Estimates, from a fitted model

ML-estimated thermal conductivity [W/(m K)]
CeYO₃ (Pnma) 2.9
LiLu(MoO₄)₂ 2.8
EuO₂ 5.4
Ga4O3 4.3
Al₃.₇₁Si₂.₈₅Se₀.₁₅O₀.₂₂ 9
Ca₂.₇₂₁₄Hf₀.₂₃₆₆Mn₀.₀₀₃Fe₀.₀₉₉Al₁.₉₄Si₃O₁₂ 5.7
Tl₃SbSe₃ 0.32
Lu₃Co₃B₅O₁₅ 5.2
Re0.84Mo0.16C 30
Cd₇Hg₂S₉ 2.5
Ni₂IrO₄ 6.8
Sr₂SF₈ 1.1
ordered TiSb₀.₅P₀.₅ 10
(NH₄)₂SiCl₆ 1.0
Ca4Cs4Nb2O11 1.2
NiH₁₄S₄I₁₆O₆N₄ 1.0
Ca3GaSb3 1.5
Ta2ZnSe6 2.4
Na(RuSb3)4 2.2
Cs₂Gd₂Sc₂WO₁₀ 1.4
BeSiBP₃ 43
Cl₁₅Na₆NbO₄Ru₃ 0.9
Cu₃NbS₃.₂₂Se₀.₇₈ 2.9
CsBaH₃ 2.0
CdBiSCl₂ 0.60
K₉Rb₃Nd₃B₇O₂₁ 1.4
Lu₂Ge₂S₇ (C2/m) 2.1
InAs0.25Sb0.75 6.2
Mg₃C₂Cl₁₂ 1.7
Pt3Si2S2 (R-3m) 11
TlSbO₂ (P-1) 2.0
Gd₀.₉₂Yb₀.₀₈BO₃ 5.2